Sr2Cu6Al5 (Pm-3) was studied in ML-r²SCAN, where its modulus of rigidity equals 52 GPa.